As2MgO4 [No. 135], at T = 300 K | ML-DFT-r2SCAN | lattice heat conductivity: 7.4 W/mK